Compound & Space group & Theory & ΔE$_{f}$ [eV per atom] \\
\hline
Sn$_{3}$PdO$_{5}$ & C2/c & ML-r2SCAN+rVV10 & -1.5 \\
HfTeO$_{4}$ & P2$_{1}$/c & ML-r²SCAN & -2.4 \\